Neural-network predictions for materials that may not exist (not calculations).

| Compound | Space group | System | Functional | Remark | Result |
|---|---|---|---|---|---|
| amorphous Ga0.38In0.35Zn0.24Zr0.03O1.4 | - | - | ML-r2SCAN+rVV10 | a learned potential made the glass | E_form -1.89 eV/atom |
| ScSiNi3SnAu3 | P4/mmm | (101) surface | ML-DFT (r2SCAN) | - | γ_surf 1.13 J m-2 |
| Co2GaF7 | #20 | - | ML-hybrid DFT (HSE06) | - | electronic dielectric constant 2.32 |
| Au12Pd6In | #204 | - | ML-DFT (r2SCAN) | - | predicted band gap 0.00 eV |
| RhTe2/InAlP2 (001) | - | - | ML-DFT (r2SCAN) | - | interfacial energy per unit area (γ_int) 0.64 J m-2 |
| HgxZn1−xSe (x = 0.3125)/In0.8125Al0.1875As0.75P0.25 heterojunction grown on GaSb(110) | - | - | ML-HSE06 + spin-orbit coupling | this method failed a lab check | valence band offset (Hg0.3125Zn0.6875Se relative to In0.8125Al0.1875As0.75P0.25) -0.33 eV |
| ScAg4 on ZnO(0001) | - | - | ML-DFT (r2SCAN) | - | interfacial energy per unit area (γ_int) -1.72 J m-2 |
| Nb (110)/1L-h-BN contact | - | - | ML-r2SCAN+rVV10 with HSE06 band edges | this method failed a lab check | Φ_Bn 1.95 eV |
| TlCu3O2 | #5 | - | ML-hybrid DFT (HSE06) | - | predicted band gap 1.82 eV |
| Ba4MnFeWSbO12 | #105 | - | ML-DFT (r2SCAN) | without LO-TO splitting | maximum zone-center phonon frequency (no LO-TO splitting) 778 cm^-1 |
| Ru6OsTa | #164 | - | ML-hybrid DFT (HSE06) | - | predicted band gap 0.00 eV |
| YScSn3Pb3S12 | Pmc21 | - | ML-DFT (r2SCAN) | - | hole eff. mass 1.13 m0 |